Approximate values from a learned model (not simulated directly):

Compound & Space group & Functional & Absorption of a small sphere in water (700 to 1350 nm) [μm²/μm³] \\
\hline
CaLaIn$_2$Ge$_4$ (calcium lanthanum indium germanide) & #38 & ML-r2SCAN & 4.0 \\
intermetallic ScZrRh$_2$ & #123 & ML-r2SCAN & 7.2 \\
CuIr6Rh2Au3 & Immm & ML-r2SCAN & 1.9 \\
intermetallic Zr$_6$PdSn$_2$ & #189 & ML-r2SCAN & 4.9 \\